CaRu2O5 (calcium ruthenium oxide) [No. 63], at 300 K
functional: ML-r²SCAN
κ_L (isotopically pure): 7.4 W m-1 K-1

Sc7In24GaS48 (scandium indium gallium sulfide) [No. 146], temperature: 300
functional: ML-r2SCAN+rVV10
direction-averaged phonon thermal conductivity of the isotopically pure crystal at 300 K from the Boltzmann transport equation with r2SCAN: 1.58 W m-1 K-1

chromium(III) arsenate (CrAsO4) [No. 63]
functional: ML-r²SCAN
direction-averaged phonon thermal conductivity of the isotopically pure crystal at 300 K from the Boltzmann transport equation with r2SCAN: 26.4 W m-1 K-1

BiCrO4 (bismuth chromium oxide) [No. 109], at 300 K
functional: ML-r2SCAN+U
κ_L (isotopically pure): 13.1 W m-1 K-1

PbHf2O5 (lead hafnium oxide) [No. 44], at 300 K
functional: ML-r²SCAN
κ_L (isotopically pure): 1.80 W m-1 K-1

NiSbTaO6 [No. 163], at 300 K
functional: ML-r2SCAN+U
κ_L (isotopically pure): 8.2 W m-1 K-1

KPrSe2 (potassium praseodymium selenide) [No. 227], at 300 K
functional: ML-r2SCAN+rVV10
κ_L (isotopically pure): 3.5 W m-1 K-1

Cs2Ca2PaSe6 (cesium calcium protactinium selenide) [No. 12], at 300 K
functional: ML-r2SCAN+rVV10
κ_L (isotopically pure): 1.14 W m-1 K-1

Cs2ZnGeSe4 [No. 29], temperature: 300
functional: ML-r2SCAN+rVV10
direction-averaged phonon thermal conductivity of the isotopically pure crystal at 300 K from the Boltzmann transport equation with r2SCAN: 0.47 W m-1 K-1

AgLi6AsO6 [No. 166]
functional: ML-r²SCAN
direction-averaged phonon thermal conductivity of the isotopically pure crystal at 300 K from the Boltzmann transport equation with r2SCAN: 10.2 W m-1 K-1

Er2ScFeNi4O10 [P-42m], at 300 K
functional: ML-r2SCAN+U
κ_L (isotopically pure): 8.9 W m-1 K-1

Ga3B5O12 [No. 6], temperature: 300
functional: ML-r²SCAN
direction-averaged phonon thermal conductivity of the isotopically pure crystal at 300 K from the Boltzmann transport equation with r2SCAN: 14.7 W m-1 K-1

ZnCd2Se3 (zinc cadmium selenide) [No. 160], temperature: 300
functional: ML-r2SCAN+rVV10
direction-averaged phonon thermal conductivity of the isotopically pure crystal at 300 K from the Boltzmann transport equation with r2SCAN: 4.7 W m-1 K-1

CdZn4Se5 (cadmium zinc selenide) [No. 119], at 300 K
functional: ML-r2SCAN+rVV10
κ_L (isotopically pure): 7.5 W m-1 K-1

ScMoO3 (scandium molybdenum oxide) [No. 62], at 300 K
functional: ML-r2SCAN+U
κ_L (isotopically pure): 2.33 W m-1 K-1

BOF [R-3m], at 300 K
functional: ML-r²SCAN
κ_L (isotopically pure): 5.3 W m-1 K-1

SrLa2TeO7 [Pbcn]
functional: ML-r²SCAN
direction-averaged phonon thermal conductivity of the isotopically pure crystal at 300 K from the Boltzmann transport equation with r2SCAN: 2.16 W m-1 K-1

Na2PdF4 (sodium palladium fluoride) [No. 14], at 300 K
functional: ML-r²SCAN
κ_L (isotopically pure): 2.14 W m-1 K-1

Mg3Cd2Se5 (magnesium cadmium selenide) [No. 119], at 300 K
functional: ML-r2SCAN+rVV10
κ_L (isotopically pure): 6.1 W m-1 K-1

BaZr3Be2Te6Se3 [Cc], at 300 K
functional: ML-r²SCAN
κ_L (isotopically pure): 0.91 W m-1 K-1

barium zirconium borate (BaZr(BO3)2) [No. 11], at 300 K
functional: ML-r²SCAN
κ_L (isotopically pure): 1.90 W m-1 K-1

CuAu3Si2V2Te8 [No. 3]
functional: ML-r2SCAN+rVV10
direction-averaged phonon thermal conductivity of the isotopically pure crystal at 300 K from the Boltzmann transport equation with r2SCAN: 0.88 W m-1 K-1

Mg2Zn3SeS4 [No. 44], at 300 K
functional: ML-r2SCAN+rVV10
κ_L (isotopically pure): 13.4 W m-1 K-1

CrSi4O11 [No. 4], at 300 K
functional: ML-r2SCAN+U
κ_L (isotopically pure): 1.97 W m-1 K-1

GdGaS3 (gadolinium gallium sulfide) [No. 62], at 300 K
functional: ML-r²SCAN
κ_L (isotopically pure): 2.51 W m-1 K-1

silver(I) sulfide (Ag2S) [No. 224], at 300 K
functional: ML-r²SCAN
κ_L (isotopically pure): 1.00 W m-1 K-1

Al3In2BN6 [No. 122], at 300 K
functional: ML-r²SCAN
κ_L (isotopically pure): 28.5 W m-1 K-1

Mg2SnO2Se2 [C2/m], at 300 K
functional: ML-r²SCAN
κ_L (isotopically pure): 4.8 W m-1 K-1

ZnBeTe2 (zinc beryllium telluride) [No. 33], temperature: 300
functional: ML-r²SCAN
direction-averaged phonon thermal conductivity of the isotopically pure crystal at 300 K from the Boltzmann transport equation with r2SCAN: 15.6 W m-1 K-1

NaCoZr2O6 [C2/m], temperature: 300
functional: ML-r²SCAN
direction-averaged phonon thermal conductivity of the isotopically pure crystal at 300 K from the Boltzmann transport equation with r2SCAN: 6.8 W m-1 K-1

In3Ge3BiTe9Se2 [No. 148], temperature: 300
functional: ML-r²SCAN
direction-averaged phonon thermal conductivity of the isotopically pure crystal at 300 K from the Boltzmann transport equation with r2SCAN: 0.88 W m-1 K-1

CdTiSiO5 [No. 9], at 300 K
functional: ML-r²SCAN
κ_L (isotopically pure): 2.46 W m-1 K-1